triclinic C<sub>9</sub>H<sub>9</sub>CuNO<sub>2</sub>S (P-1, No. 2) was studied in ML-r2SCAN+rVV10, where its effective mass of holes equals 11 m_e.